# Estimates from a network trained on simulations (not simulated directly)

We ran ML-r2SCAN+rVV10 with HSE06 band edges on a hexagonal InN(10-10)/fluorite ThO2(111) stack and found that its barrier height for holes going from InN to ThO2 is 1.78 eV. When P41212 TeO2(100) on P3121 AlPO4(10-10) is calculated with ML-r2SCAN+rVV10 with HSE06 band edges, the barrier height for holes going from TeO2 to AlPO4 is 3.91 eV. When a monoclinic HfSe3(101)/orthorhombic SiSe2(110) stack is calculated with ML-r2SCAN+rVV10 with HSE06 band edges, the barrier height for holes going from HfSe3 to SiSe2 is 1.04 eV. When a tetragonal AlInAs2(100) [zincblende (110)]/α-Nd2S3(101) stack, lattice match 2 is calculated with ML-r2SCAN+rVV10 with HSE06 band edges (remark: 4f levels left out), the barrier height for holes going from AlInAs2 to Nd2S3 is 0.76 eV. When a rhombohedral CrGeTe3(0001)/tetragonal InGaP2(100) [zincblende (110)] stack is calculated with ML-r2SCAN+rVV10 with HSE06 band edges, the barrier height for holes going from CrGeTe3 to InGaP2 is 0.12 eV. When a rock-salt KF(100)/orthorhombic Rb2Se3(110) stack, lattice match 2 is calculated with ML-r2SCAN+rVV10 with HSE06 band edges, the barrier height for holes going from KF to Rb2Se3 is -3.67 eV. When a cubic Xe(110)/cubic Ge(110) stack, lattice match 2 is calculated with ML-r2SCAN+rVV10 with HSE06 band edges, the barrier height for holes going from Xe to Ge is -3.71 eV. We ran ML-r2SCAN+rVV10 with HSE06 band edges on a tetragonal ZnSnAs2(110)/tetragonal CuGaSe2(110) stack and found that its barrier height for holes going from ZnSnAs2 to CuGaSe2 is 0.34 eV.